Properties predicted by machine learning (not simulated directly)

When Ge vacancy hopping in barium gallium germanide Ba3Ga2Ge4 (C2/m, #12) (path: the easiest) is calculated with ML-r²SCAN on a learned potential's paths, the migration barrier is 1.29 eV. When O migration by the vacancy mechanism in TaMo2O6 (P42nm) (charge: -2, path: the easiest) is calculated with ML-HSE06 on a learned potential's paths, the migration barrier is 1.11 eV. We ran ML-r²SCAN on a learned potential's paths on N vacancy hopping in ruthenium vanadium nitride Ru7VN8 (Fm-3m, #225) (path: the easiest) and found that its migration barrier is 2.25 eV. When Ti vacancy hopping in magnesium nickel titanium oxide MgNiTi2O6 (R3, #146) (ion charge: 2, path: the easiest) is calculated with ML-HSE06 on a learned potential's paths, the migration barrier is 2.38 eV. When Cu vacancy hopping in copper aluminum disulfide (CuAlS2) (R-3m, #166) (ion charge: 1, path: the easiest) is calculated with ML-HSE06 on a learned potential's paths, the migration barrier is 0.70 eV. When Zn vacancy hopping in BiZn2O2(VO4) (Pnma, #62) (ion charge: 2, path: the easiest) is calculated with ML-HSE06 on a learned potential's paths, the migration barrier is 1.14 eV. When Mg vacancy hopping in magnesium metagermanate (MgGeO3) (R-3, #148) (ion charge: 2, path: the easiest) is calculated with ML-r²SCAN on a learned potential's paths, the migration barrier is 1.19 eV. When Ga vacancy hopping in TaGa2 intermetallic (C2/m, #12) (path: the easiest) is calculated with ML-r²SCAN on a learned potential's paths, the migration barrier is 0.49 eV.